Machine-learning estimates, not calculations

[ML-r2SCAN+rVV10] strontium zinc oxide (001) covered by tin(110) (remark: this method failed a lab check: work of separation): W_sep = 0.99 J m-2
[ML-r2SCAN+rVV10] cadmium oxide (100) covered by CoSn(101̄0) (remark: this method failed a lab check: work of separation): W_sep = 1.42 J m-2
[ML-r2SCAN+rVV10] lanthanum oxyfluoride (001) covered by ZrIr₃(111) (remark: this method failed a lab check: work of separation): W_sep = 1.25 J m-2
[ML-r2SCAN+rVV10] Nb₅Se₄(100) covered by manganese antimonide (101̄0): W_sep = 0.98 J m-2
[ML-r2SCAN+rVV10] magnesium fluoride (110) covered by BaAg₅(101̄0) (remark: this method failed a lab check: work of separation): W_sep = 0.61 J m-2
[ML-r2SCAN+rVV10] β-W(100) covered by hafnium(0001): W_sep = 5.18 J m-2
[ML-r2SCAN+rVV10] cadmium oxide (100) covered by titanium disilicide (010) (Cmcm) (remark: this method failed a lab check: work of separation): W_sep = 2.32 J m-2
[ML-r2SCAN+rVV10] P-3m1 TiTe2(0001) on Cmc21 K2Se3(110) (remark: this method failed a lab check: work of separation): W_sep = 0.27 J m-2
[ML-r2SCAN+rVV10] dititanium nitride (111) covered by IrGe(001): W_sep = 3.8 J m-2
[ML-r2SCAN+rVV10] niobium phosphide (103) covered by tungsten carbide (112̄0): W_sep = 3.13 J m-2
[ML-r2SCAN+rVV10] InGaAs₂(100) [zincblende (110)] covered by iridium oxide (101) (remark: this method failed a lab check: work of separation): W_sep = 1.55 J m-2
[ML-r2SCAN+rVV10] antimony selenide (100) covered by potassium telluride (110): W_sep = 0.34 J m-2